D03 Fe₃Al(110)/tetragonal AlInP₂(100) [zincblende (110)] junction by ML-r²SCAN+rVV10 (remark: this method failed a lab check) -> work of separation 2.48 J/m2
orthorhombic Ca₃SiO(110)/tetragonal La₂O₂Te(103) junction, fit 2 by ML-r²SCAN+rVV10 (remark: this method failed a lab check) -> work of separation 0.92 J/m2
X₁-La₂SiO₅(010)/tetragonal Cu₂S(101) junction by ML-r²SCAN+rVV10 (remark: this method failed a lab check) -> work of separation 0.83 J/m2
P63/mmc Hf(10-11) on Pnma NiSi(001), fit 3 by ML-r²SCAN+rVV10 (remark: this method failed a lab check) -> work of separation 4.31 J/m2
orthorhombic FeP₂(010)/cubic BeSe(110) junction by ML-r²SCAN+rVV10 (remark: this method failed a lab check) -> work of separation 0.52 J/m2
rhombohedral MgAl₂Se₄(0001)/hexagonal MoSe₂(0001) junction, fit 2 by ML-r²SCAN+rVV10 (remark: this method failed a lab check) -> work of separation 0.26 J/m2
monoclinic NbAs₂(201̄)/cubic Mg₃NF₃(100) junction by ML-r²SCAN+rVV10 (remark: this method failed a lab check) -> work of separation 0.72 J/m2
tetragonal BaTiO₃(110)/cubic C(110) junction by ML-r²SCAN+rVV10 (remark: this method failed a lab check) -> work of separation 1.71 J/m2
cubic ScF₃(110)/fcc Cu(100) junction, fit 3 by ML-r²SCAN+rVV10 (remark: this method failed a lab check) -> work of separation 0.71 J/m2
bcc Mo(100)/hexagonal MoTe₂(0001) junction by ML-r²SCAN+rVV10 (remark: this method failed a lab check) -> work of separation 1.67 J/m2
cubic YB₆(110)/cubic GaAs(110) junction by ML-r²SCAN+rVV10 (remark: this method failed a lab check) -> work of separation 1.44 J/m2
hexagonal Re(0001)/orthorhombic Rh₂O₃(100) junction by ML-r²SCAN+rVV10 (remark: this method failed a lab check) -> work of separation 3.71 J/m2
scheelite CaWO₄(001)/cubic antiperovskite K₃AuO(100) junction by ML-r²SCAN+rVV10 (remark: this method failed a lab check) -> work of separation 0.70 J/m2
hexagonal Ru(0001)/orthorhombic Y₄C₅(010) junction by ML-r²SCAN+rVV10 (remark: this method failed a lab check) -> work of separation 3.22 J/m2
cubic ZrO₂(111)/cubic SiC₂N₄(100) junction by ML-r²SCAN+rVV10 (remark: this method failed a lab check) -> work of separation 1.46 J/m2
tetragonal WSi₂(101)/monoclinic As₂S₃(010) junction by ML-r²SCAN+rVV10 (remark: this method failed a lab check) -> work of separation 0.94 J/m2
P42/mnm RuO2(110) on Pmn21 Cu2MgSiSe4(010) by ML-r²SCAN+rVV10 (remark: this method failed a lab check) -> work of separation 0.84 J/m2
tetragonal TaO₂(100)/tetragonal PbTiO₃(100) junction by ML-r²SCAN+rVV10 (remark: this method failed a lab check) -> work of separation 1.59 J/m2
rhombohedral LaAlO₃(112̄0)/cubic CoAl₂O₄(110) junction by ML-r²SCAN+rVV10 (remark: this method failed a lab check) -> work of separation 3.47 J/m2
fcc Cu(110)/zircon-type HfSiO₄(100) junction by ML-r²SCAN+rVV10 (remark: this method failed a lab check) -> work of separation 1.03 J/m2
tetragonal LaOF(001)/proustite Ag₃AsS₃(112̄0) junction by ML-r²SCAN+rVV10 (remark: this method failed a lab check) -> work of separation 0.65 J/m2
cubic CdSe(111)A/orthorhombic BaSi₂O₅(100) junction by ML-r²SCAN+rVV10 (remark: this method failed a lab check) -> work of separation 0.54 J/m2
cubic Ba₃SnO(110)/monoclinic Nb₂O₅(100) junction by ML-r²SCAN+rVV10 (remark: this method failed a lab check) -> work of separation 1.23 J/m2
pyrite-type PdAs₂(110)/orthorhombic TiSi(210) junction by ML-r²SCAN+rVV10 (remark: this method failed a lab check) -> work of separation 2.01 J/m2